Neural-network predictions for materials that may not exist.

| Formula | Symmetry | System | Theory | Result |
|---|---|---|---|---|
| Ba2Be3F10 | C2/m | evaluated at temperature T = 300 K | ML-r²SCAN+U | four-phonon share of heat-carrying phonon scattering in per cent 22.0 |
| ZnTi2C3 | C2/m | - | ML-r2SCAN | E 295 GPa |
| Hf2MnIn | P4/mmm | - | ML-r2SCAN | spin polarization at EF -2 % |
| CaPdZn2O5 | Cmcm | - | ML-r2SCAN | magnetization M 0.000 μB per atom |